ML-r2SCAN+rVV10 predicts that Y₅P₄As (space group I4/mmm) has a shear modulus of 64 GPa.
ML-r2SCAN meta-GGA predicts that V_O⁰ in Sc₃(MoO₄)₂ (space group I4̄3d) (O-rich chemical potentials) has a defect formation enthalpy ΔHf of 5.02 eV.
ML-r2SCAN meta-GGA gives AsSeS (space group P2/m) a hole mass of 0.60 m_e.
ML-PBE0 predicts that CaMg₂WO₆ (space group R3) (remark: without LO-TO splitting) has a highest-frequency Γ mode without LO–TO splitting of 827 1/cm.
an ML model of a dielectric-dependent hybrid+SOC predicts that Pb₀.₅Ba₀.₅SnO₃/Pb₀.₅Ba₀.₅ZrO₃ on KNb₀.₅Sb₀.₅O₃(001) (remark: this method failed a lab check) has a valence band offset ΔEv (positive if lower in the second layer) of -0.65 eV.
ML-r2SCAN+rVV10 with HSE06 band edges predicts that the scheelite-structured HfGeO₄ (001)/Cd (0001) interface has an electron barrier height of 1.26 eV.
ML-r2SCAN+rVV10 predicts that Pm-3m CsBr(110) on I-42d ZnGeP2(100) (remark: this method failed a lab check) has a work of interfacial separation of 0.28 J/m².
ML-r2SCAN meta-GGA gives Ti₄AlOs₅Pd (space group I4̄3m) a shear modulus of 126 GPa.
an ML model of the study of adsorption in HSE06 (starting from r2SCAN's structures) gives the LaPdGe(0001) surface (space group P6̄m2) a ΔE_N* (HSE06) of -0.90 eV.
ML-DD-RSH-CAM predicts that Mn on Ba's site in BaMn(BO3)2 (space group R-3c) (remark: further charges may be stable) has an acceptor ionization energy (0/-) of 3.78 eV.
ML-r2SCAN+rVV10 predicts that the (101) surface of Ba2MgS3 (space group Pnma) (from the bulk band edges) has an ionization potential of 4.25 eV.
ML-r2SCAN+rVV10 gives C8H8Cl2LiTiO2 (space group P-1) a conduction-band effective mass of 20.4 m_e.